Predictions of a model fitted to DFT (not simulated directly).

[ML-r2SCAN] a-Co–Pt–Hf–Ta (54 at.% Co, 30 at.% Pt, 9 at.% Hf and 7 at.% Ta) (remark: a learned potential made the glass; the modulus is about 15% above a fully relaxed glass's): modulus of elasticity = 140 GPa
[ML-r2SCAN] SnC2NH8I3 in Pm: predicted VBM–CBM gap = 1.88 eV
[ML-r²SCANh] GdGaO3 in Pnma: predicted VBM–CBM gap = 5.67 eV
[ML-r²SCAN+rVV10] Cd8Cl40Cs21Fr3 in P-3m1, No. 164: electron effective mass = 0.57 m_0
[ML-r2SCAN] half-Heusler AsCoHf, temperature: 300: κ_L (avg., isotopically pure, 300 K, r2SCAN-BTE) = 21.5 W m⁻¹ K⁻¹
[ML-r2SCAN] Ta15YB16 in C2, (113) surface: surface formation energy = 3.13 J/m2
[ML-r²SCAN+U+rVV10] Hg2CdI2Cl4 in I4/mmm: predicted VBM–CBM gap = 1.96 eV
[ML-r2SCAN] Al in P63/mmc, No. 194, dilute-limit Se incorporation: enthalpy of solution from the pure element = 0.98 eV
[an ML model of a dielectric-dependent hybrid with spin–orbit coupling] interface of PbTiO3 with Ba0.5Pb0.5Hf0.25Ti0.75O3, pseudomorphic on SrTiO3(001) (remark: this method failed a lab check): conduction-band edge of Ba0.5Pb0.5Hf0.25Ti0.75O3 above that of PbTiO3 = -0.12 eV
[ML-r2SCAN] non-crystalline Si-Sr-Y-O-N (cation ratio Si:Sr:Y = 63:25:12, N/(N+O) = 0.05) (remark: a learned potential made the glass): formation energy = -3.04 eV per atom
[ML-r2SCAN] Cr2Nb3O10 in Pna21, No. 33, (110) face: workfunction = 4.66 eV
[ML-HSE06] amorphous Si76Sc19Th5 oxide (remark: a learned potential made the glass): predicted electronic band gap taking tail states into account = 5.76 eV
[ML-r2SCAN] AsNbO6Ra in P312, No. 149: valence-band hole effective mass = 2.02 m_0
[ML-r²SCAN with HSE06's shift] non-crystalline InHfZrOx (In:Hf:Zr = 82:11:7) (remark: a learned potential made the glass; this method failed a lab check): predicted E_Tauc = 2.59 eV
[ML-r2SCAN] MoTaTc6Zr4 in P63/mmc, No. 194, (10-11) face: workfunction = 3.61 eV
[ML-r2SCAN] La2Mg3Rh12Sc4Sn9 in P-1, No. 2: ħω_p = 2.31 eV
[ML-r²SCAN+rVV10] F24H34O14 in P-1, No. 2: valence-band hole effective mass = 24.7 m_0
[ML-r²SCAN+rVV10] Fm-3m ThP(100) on Cmc21 Si2N2O(110), fit 2 (remark: this method failed a lab check): work of separation = 1.83 J/m2
[ML-r2SCAN] Ag2BaZn in R-3m, No. 166: shear modulus of elasticity = 16.0 GPa
[ML-r²SCAN with HSE06 band edges] interface between Cr3Ga and Ga2AsP(110) (remark: this method failed a lab check): n-type SBH = 0.95 eV
[ML-r2SCAN] CsF6RbTe in Cm, No. 8, neutral Rb monovacancy, rubidium chemical potential at its upper limit: formation energy = 5.91 eV
[ML-r²SCAN+U] B2FeO6V in R-3, No. 148: predicted VBM–CBM gap = 1.01 eV
[ML-HSE06 with spin–orbit coupling] AlP0.875Sb0.125/In0.375Al0.625As0.875Sb0.125 on Ge(110) (remark: this method failed a lab check): conduction-band edge of In0.375Al0.625As0.875Sb0.125 above that of AlP0.875Sb0.125 = 0.19 eV
[ML-r²SCAN+rVV10] ordered Cs0.5K1.5Te in Fm-3m, No. 225, (210) face: surface formation energy = 0.30 J/m2
[ML-r2SCAN] Bi5NiO10Tl in P21/c, No. 14, (11-1) face: ionisation energy = 4.80 eV
[ML-r²SCAN+rVV10] amorphous La35Zr31Mg25Hf9 oxynitride with 12% N (remark: a learned potential made the glass): modulus of elasticity = 107 GPa
[ML-r²SCAN+rVV10] GeO2(100) (rutile structure) with an Os(0001) overlayer (remark: this method failed a lab check): work of separation = 1.43 J/m2
[ML-r2SCAN] CeAgPO in R-3m: electronic contribution to the dielectric constant from r2SCAN = 16.6
[ML-DD-RSH-CAM] MgSiSb2 in I-42d, Si on Mg's site (remark: further charges may be stable): donor level (+1/0) above E_v = 0.87 eV
[ML-r²SCAN+rVV10 with HSE06 band edges] cubic SrO(100)/orthorhombic BaNb2O6(010) heterojunction: valence-band edge of SrO above that of BaNb2O6 = 1.31 eV
[ML-r2SCAN] a-SiO2/a-HfO2 heterostructure with a ternary oxide interlayer of 75 cation% Li and 25 cation% Rb (remark: a learned potential made the glass; this method failed a lab check; the HfO2 is largely crystalline): threshold voltage shift = -1.323 V
[ML-HSE06] C4O4Te in Ibam, No. 72, C monovacancy (remark: further charges may be stable): acceptor level (0/-1) above E_v = 1.32 eV